Compound, Space group, Case, Functional, Ionization potential [eV]
Ra3SrSi2O8, C2/c, (010) surface, ML-r2SCAN meta-GGA, 3.90
Cs3Mg2F7, I4/mmm, (213) surface, ML-r2SCAN meta-GGA, 6.54
calomel (mercurous chloride), -, (100)-oriented surface, ML-r2SCAN+rVV10, 6.90
orthorhombic Rb2Cu2TeS, Immm, (011)-oriented surface, ML-r2SCAN meta-GGA, 3.43
rhombohedral Ba3ScSb3, R3c, (01-12)-oriented surface, ML-r2SCAN meta-GGA, 3.42
tetragonal La3Ti2Ge4N11, P4bm, (101)-oriented surface, ML-r2SCAN meta-GGA, 4.32
triclinic Mn3V5P6O26, P1, (011)-oriented surface, ML-r2SCAN meta-GGA, 5.39
BaTlH5, Pmn21, (001) surface, ML-r2SCAN meta-GGA, 5.17
Ra2CuO2Br, R-3m, (10-14) surface, ML-r2SCAN+rVV10, 3.43
orthorhombic Gd2Lu3P5O20, Cmcm, (001)-oriented surface, ML-r2SCAN meta-GGA, 6.37
monoclinic Sr(BrO3)2·H2O, C2/c, (20-1)-oriented surface, ML-r2SCAN meta-GGA, 7.46
Si2O3F2, P6mm, (10-13) surface, ML-r2SCAN meta-GGA, 8.71
monoclinic ZnCd2S3, Cc, (010)-oriented surface, ML-r2SCAN meta-GGA, 6.28
monoclinic Rb2HgZn2Se4, C2/m, (201)-oriented surface, ML-r2SCAN+rVV10, 4.55
cubic NaSb5O8, F-43m, (100)-oriented surface, ML-r2SCAN meta-GGA, 5.43
Zn4HfW2O12, R-3, (0001) surface, ML-r2SCAN meta-GGA, 7.60
monoclinic Li4MgTeO6, C2, (110)-oriented surface, ML-r2SCAN meta-GGA, 5.64
trigonal Sn2SeBr2, P-3m1, (01-11)-oriented surface, ML-r2SCAN meta-GGA, 5.22
monoclinic Sc2H6ON2, P2_1/c, (001)-oriented surface, ML-r2SCAN+rVV10, 4.64
monoclinic K6Rb9Ga5S15, P2_1/c, (100)-oriented surface, ML-r2SCAN meta-GGA, 3.77
Sn3Sb2SeI4, R3m, (10-14) surface, ML-r2SCAN+rVV10, 5.01
Zn2SbAs, P212121, (001) surface, ML-r2SCAN meta-GGA, 4.75
cubic LiSc4AlS8, F-43m, (100)-oriented surface, ML-r2SCAN+rVV10, 6.13
orthorhombic NbNiNCl2O4, Cmc2_1, (110)-oriented surface, ML-r2SCAN+rVV10, 7.19